README: all listed values are machine-learned estimates of what the stated method would give and should not be cited as calculations or measurements. Some random noise has been added.

Next is an interstitial Ru atom trapped by a vacant site bordered by three Te in substitutional positions in germanium (Ge), where ML-predicted hybrid DFT (HSE06) puts the capture energy (drop in energy on adding one neutral interstitial to the neutral cluster) at 1.7 eV.
According to ML-predicted hybrid DFT (HSE06), the E_bind (energy cost of separating the pair) for neutral pair from neutral constituents for a molybdenum monovacancy next to carbon at an interstitial site in 2H-MoS2 (P63/mmc, no. 194) equals 2.5 eV.
For CuPd (110) on PdCoO2 (01-12) with a sheet density of 1.4e15 Si atoms per cm² between them (remark: this method has passed no lab check, and failed one on pairs that react), the ML-predicted r2SCAN+rVV10 relaxed adhesion energy (work per area to split the interface, minimized over which surface keeps the impurity) is 2.65 J/m^2.
Within the ML-predicted r2SCAN+rVV10 approximation, the separation energy per unit area (after relaxation, impurity kept on the side that minimizes the energy) for an interface holding 11.3 atoms/nm² of F between Pd (001) and baddeleyite-structured HfO2 (111) (remark: this method failed a lab check: a work of adhesion's change between two substrates) takes the value 1.3 J/m^2.
The value we adopt for the ML-predicted hybrid DFT (HSE06) pair binding energy for neutral defects (> 0 is attractive) of the (Agᵢ + Pt_Ge) complex in diamond-cubic Ge (No. 227) is 1.10 eV.
Based on ML-predicted DFT (r2SCAN), the best-site segregation energy (interface minus semiconductor interior) for an extra Al atom between lattice sites at the buried interface of Sr-covered Si (110) (remark: an idealized interface) is estimated at about -2.5 eV.
The ML-predicted hybrid DFT (HSE06) result for the association energy for neutral pair from neutral constituents (isolated defects minus complex) of F on O's site next to N on O's site in Cu2O (Pn-3m) is 1.7 eV.
The entry for the Cl-Nb pair (Cl_O–Nb_Al) in rhombohedral perovskite lanthanum aluminum oxide records the ML-predicted hybrid DFT (HSE06) binding energy (positive if they attract) (between neutral defects) as -1.19 eV.
